ML-r²SCAN predicts that Pd5SnP [P4/mmm] has an enthalpy of formation of -0.5 eV per atom.